Estimates for ideal, clean interfaces

Within surrogate r2SCAN+rVV10, K₂MgH₄(001) [I4/mmm] with a TaP(001) [I4₁md] overlayer (remark: this method failed a lab check: work of separation) is found to have a separation work of 0.97 J m⁻². Within surrogate r2SCAN+rVV10, the HfO₂(101) (tetragonal zirconia structure)–CoAl(110) interface (remark: this method failed a lab check: a work of adhesion's change between two substrates) is found to have an ideal work of separation (W_sep) of 1.28 J m⁻². BaTiO₃(110) [P4mm] with a Ta₂Se(001) [P4/nmm] overlayer was studied in surrogate r2SCAN+rVV10 (remark: this method failed a lab check: work of separation), where its separation work equals 0.43 J m⁻². Within surrogate r2SCAN+rVV10, AuSn(101̄0) [P6₃/mmc] with a Th(111) [Fm3̄m] overlayer is found to have a separation work of 2.41 J m⁻². TlI(010) [Cmcm] with a CuGaSe₂(101) [I4̄2d] overlayer was studied in surrogate r2SCAN+rVV10, where its separation work equals 0.35 J m⁻². Within surrogate r2SCAN+rVV10, Ag₂SO₄(001) [Fddd] with an InGaO₃(0001) [P6₃/mmc] overlayer is found to have a separation work of 0.62 J m⁻². Rh(111) [Fm3̄m] with a NiAs(101̄0) [P6₃/mmc] overlayer was studied in surrogate r2SCAN+rVV10, where its separation work equals 3.04 J m⁻². Ag(110) [Fm3̄m] with a VB₂(101̄2) [P6/mmm] overlayer was studied in surrogate r2SCAN+rVV10, where its separation work equals 2.63 J m⁻². LiTa₃O₈(010) [C2/c] with a CoB(001) [Pnma] overlayer was studied in surrogate r2SCAN+rVV10 (remark: this method failed a lab check: work of separation), where its separation work equals 1.8 J m⁻². Within surrogate r2SCAN+rVV10, Ti₂InN(0001) [P6₃/mmc] with an ErMg(111) [Pm3̄m] overlayer is found to have a separation work of 3.3 J m⁻². Within surrogate r2SCAN+rVV10, GaSb(110) [F4̄3m] with a Tl(101̄1) [P6₃/mmc] overlayer (remark: this method failed a lab check: work of separation) is found to have a separation work of 0.61 J m⁻². Ca₂Ge(001) [Pnma] with a ZrB₁₂(100) [Fm3̄m] overlayer was studied in surrogate r2SCAN+rVV10 (remark: this method failed a lab check: work of separation), where its separation work equals 2.15 J m⁻². Within surrogate r2SCAN+rVV10, the B-terminated TaB₂(0001) (aluminium diboride type)–Sc(0001) interface (remark: this method has passed no lab check, and failed one on pairs that react) is found to have an ideal work of separation (W_sep) of 5.28 J m⁻². Cmcm ZrSi(001) on I-42m Zr3GeO8(101) was studied in surrogate r2SCAN+rVV10 (remark: this method failed a lab check: work of separation), where its separation work equals 1.78 J m⁻². Within surrogate r2SCAN+rVV10, TiAl₃(001) [I4/mmm] with a Pt(100) [Fm3̄m] overlayer is found to have a separation work of 6.45 J m⁻². the GeO₂(101) (rutile structure)–Ba(110) interface was studied in surrogate r2SCAN+rVV10 (remark: this method failed a lab check: a work of adhesion's change between two substrates), where its ideal work of separation (W_sep) equals 2.73 J m⁻². RuAl(100) [Pm3̄m] with a LaPd₃(111) [Pm3̄m] overlayer was studied in surrogate r2SCAN+rVV10, where its separation work equals 3.46 J m⁻². Within surrogate r2SCAN+rVV10, YSi₂(112̄0) [P6/mmm] with a TaSb₂(001) [C2/m] overlayer is found to have a separation work of 2.21 J m⁻². Zr₃AlN(021) [Cmcm] with a Ti₈C₅(011̄2) [R3̄m] overlayer was studied in surrogate r2SCAN+rVV10, where its separation work equals 3.37 J m⁻². AuSn₄(010) [Ccce] with a V₃B₄(001) [Immm] overlayer was studied in surrogate r2SCAN+rVV10, where its separation work equals 3.14 J m⁻². Ba₃SnO(110) [Pm3̄m] with a Dy(0001) [P6₃/mmc] overlayer was studied in surrogate r2SCAN+rVV10, where its separation work equals 1 J m⁻². Within surrogate r2SCAN+rVV10, I41/amd MoB(001) on P63/mmc K3Bi(10-11) (remark: this method failed a lab check: work of separation) is found to have a separation work of 0.93 J m⁻². AgAlO₂(101̄0) [P6₃/mmc] with a V(110) [Im3̄m] overlayer was studied in surrogate r2SCAN+rVV10 (remark: this method failed a lab check: work of separation), where its separation work equals 3.61 J m⁻². Sr(001) on HfSi(111) (FeB structure) was studied in surrogate r2SCAN+rVV10 (remark: this method has passed no lab check, and failed one on pairs that react), where its ideal work of separation (W_sep) equals 1.52 J m⁻².